Estimates for ideal, clean interfaces

Q: What does ML-estimated r²SCAN+rVV10 give for tetragonal SrWO<sub>4</sub>(001) grown on cubic SrTiO<sub>3</sub>(110)?
A: The work of separation per unit area is 0.76 J m-2.

Q: What does ML-estimated r²SCAN+rVV10 give for tetragonal Fe<sub>2</sub>B(001) grown on tetragonal Nb<sub>5</sub>Si<sub>3</sub>(100)?
A: The work of separation per unit area is 4.43 J m-2.

Q: What does ML-estimated r²SCAN+rVV10 give for cubic Rh(100) grown on orthorhombic HfSi<sub>2</sub>(010)?
A: The work of separation per unit area is 5.5 J m-2.

Task: estimate the ML-estimated r²SCAN+rVV10 result for orthorhombic Cu<sub>3</sub>Al(100) grown on tetragonal MoSi<sub>2</sub>(110).
Answer: work of separation per unit area 3.48 J m-2

Task: estimate the ML-estimated r²SCAN+rVV10 result for tetragonal Ga<sub>2</sub>Te<sub>5</sub>(100) grown on orthorhombic Cs<sub>2</sub>S<sub>3</sub>(110).
Answer: work of separation per unit area 0.42 J m-2

Task: estimate the ML-estimated r²SCAN+rVV10 result for cubic ThP(100) grown on orthorhombic Cu<sub>3</sub>Ge(001).
Answer: work of separation per unit area 2.16 J m-2

Q: What does ML-estimated r²SCAN+rVV10 give for tetragonal FePt(101) grown on orthorhombic FeAl<sub>6</sub>(111)?
A: The work of separation per unit area is 3.59 J m-2.

Task: estimate the ML-estimated r²SCAN+rVV10 result for tetragonal Ta<sub>4</sub>N<sub>5</sub>(100) grown on hexagonal CoSn(10-10).
Answer: work of separation per unit area 2.29 J m-2

Task: estimate the ML-estimated r²SCAN+rVV10 result for hexagonal MgB<sub>2</sub>(10-11) grown on orthorhombic Pd<sub>3</sub>S(001).
Answer: work of separation per unit area 2.68 J m-2

Task: estimate the ML-estimated r²SCAN+rVV10 result for tetragonal Hf<sub>5</sub>Te<sub>4</sub>(100) grown on tetragonal Hf<sub>3</sub>Te<sub>2</sub>(001).
Answer: work of separation per unit area 0.39 J m-2

Q: What does ML-estimated r²SCAN+rVV10 give for cubic Rh<sub>2</sub>P(110) grown on rhombohedral LaAlO<sub>3</sub>(11-20) (remark: this method failed a lab check: work of separation)?
A: The work of separation per unit area is 1.3 J m-2.

Q: What does ML-estimated r²SCAN+rVV10 give for Cmmm Nb5B6(010) on P63/mmc PdTe(10-10)?
A: The work of separation per unit area is 3.2 J m-2.

Task: estimate the ML-estimated r²SCAN+rVV10 result for tetragonal RuO<sub>2</sub>(101) grown on tetragonal IrO<sub>2</sub>(101).
Answer: work of separation per unit area 4.34 J m-2

Q: What does ML-estimated r²SCAN+rVV10 give for tetragonal Nb<sub>4</sub>O<sub>5</sub>(201) grown on cubic Co(111)?
A: The work of separation per unit area is 2.67 J m-2.

Q: What does ML-estimated r²SCAN+rVV10 give for the Ce(111)/Si<sub>3</sub>N<sub>4</sub>(0001) (β-silicon nitride structure) interface (remark: this method failed its lab check)?
A: The interface separation energy is 2.83 J m-2.

Task: estimate the ML-estimated r²SCAN+rVV10 result for cubic Na(110) grown on hexagonal La<sub>10</sub>Si<sub>8</sub>O<sub>3</sub>(10-10).
Answer: work of separation per unit area 0.88 J m-2

Q: What does ML-estimated r²SCAN+rVV10 give for trigonal Ta<sub>2</sub>N(0001) grown on rhombohedral NdAlO<sub>3</sub>(0001) (remark: this method failed a lab check: work of separation)?
A: The work of separation per unit area is 2.34 J m-2.

Q: What does ML-estimated r²SCAN+rVV10 give for rhombohedral PdCoO<sub>2</sub>(0001) grown on hexagonal CaAgAs(0001) (remark: this method failed a lab check: work of separation)?
A: The work of separation per unit area is 2.69 J m-2.

Task: estimate the ML-estimated r²SCAN+rVV10 result for cubic Al(100) grown on cubic VTc(110).
Answer: work of separation per unit area 4.29 J m-2

Q: What does ML-estimated r²SCAN+rVV10 give for orthorhombic NaAlF<sub>4</sub>(010) grown on rhombohedral NdAlO<sub>3</sub>(10-14)?
A: The work of separation per unit area is 0.81 J m-2.

Task: estimate the ML-estimated r²SCAN+rVV10 result for cubic Rh(111) grown on orthorhombic Co<sub>2</sub>Si(100).
Answer: work of separation per unit area 4.66 J m-2

Task: estimate the ML-estimated r²SCAN+rVV10 result for cubic Ca(110) grown on cubic CaSe(100) (remark: this method failed a lab check: work of separation).
Answer: work of separation per unit area 0.55 J m-2

Q: What does ML-estimated r²SCAN+rVV10 give for tetragonal CoGa<sub>3</sub>(001) grown on orthorhombic LaRh(010)?
A: The work of separation per unit area is 2.24 J m-2.

Q: What does ML-estimated r²SCAN+rVV10 give for hexagonal Ti<sub>3</sub>Al(10-10) grown on cubic GdSb(100)?
A: The work of separation per unit area is 2.62 J m-2.

Q: What does ML-estimated r²SCAN+rVV10 give for orthorhombic Mo<sub>2</sub>C(111) grown on orthorhombic CaAg(111)?
A: The work of separation per unit area is 2.34 J m-2.

Task: estimate the ML-estimated r²SCAN+rVV10 result for cubic Si(100) grown on tetragonal SnO(001).
Answer: work of separation per unit area 1.48 J m-2

Q: What does ML-estimated r²SCAN+rVV10 give for cubic Na(111) grown on cubic NaBr(100) (remark: this method failed a lab check: work of separation)?
A: The work of separation per unit area is 0.21 J m-2.

Task: estimate the ML-estimated r²SCAN+rVV10 result for I41/amd Sn(110) on Pa-3 CuS2(100).
Answer: work of separation per unit area 0.78 J m-2

Q: What does ML-estimated r²SCAN+rVV10 give for cubic TbMg(111) grown on monoclinic ZrSe<sub>3</sub>(001) (remark: this method failed a lab check: work of separation)?
A: The work of separation per unit area is 2.5 J m-2.

Q: What does ML-estimated r²SCAN+rVV10 give for rhombohedral Bi(01-12) grown on orthorhombic Te<sub>2</sub>SO<sub>7</sub>(010) (remark: this method failed a lab check: work of separation)?
A: The work of separation per unit area is 0.11 J m-2.

Q: What does ML-estimated r²SCAN+rVV10 give for orthorhombic CaAg(111) grown on tetragonal ZrH<sub>2</sub>(101)?
A: The work of separation per unit area is 1.32 J m-2.

Q: What does ML-estimated r²SCAN+rVV10 give for rhombohedral Y<sub>2</sub>C(0001) grown on hexagonal Pd<sub>2</sub>Si(10-10)?
A: The work of separation per unit area is 3.55 J m-2.